Surrogate-model predictions

Q: What does ML-r2SCAN+rVV10 give for BiFeO₃(112̄0) [R3c]/CaSnO₃(001) [Pnma]?
A: The separation work is 3.02 J/m2.

Q: What does ML-r2SCAN+rVV10 give for La(0001) [P6₃/mmc]/SrGa₄(101) [I4/mmm]?
A: The separation work is 2.71 J/m2.